Machine-learning estimates, not calculations

- I4/mmm ZrAl3(001) on I-43d Y2C3(100): ML-estimated r²SCAN+rVV10 work of separation (WoS) 2.34 J m⁻²
- Fddd TiGe2(001)/R-3 NaBiO3(0001): ML-estimated r²SCAN+rVV10 (remark: this method failed a lab check: work of separation) work of separation (WoS) 4.11 J m⁻²
- Imm2 Cu2GeTe3(010)/P-6m2 NbN(10-10): ML-estimated r²SCAN+rVV10 work of separation (WoS) 0.55 J m⁻²
- SiO2(001) (α-cristobalite structure) with a Ru(0001) overlayer: ML-estimated r²SCAN+rVV10 (remark: this method failed a lab check: a work of adhesion's change between two substrates) interfacial cleavage energy 2.11 J m⁻²